Predictions of a model fitted to DFT (not first-principles results).

formula, space group, system, theory, remark, result
Ga₂RuO₅, P1̄, (001) face, ML-DFT (r2SCAN), -, valence band maximum below the vacuum level 5.7 eV
Pt(111) [Fm3̄m]/CaTiSiO₅(100) [P2₁/c] contact, -, -, ML-r²SCAN+rVV10 with HSE06 band edges, this method failed a lab check, n-SBH 1.2 eV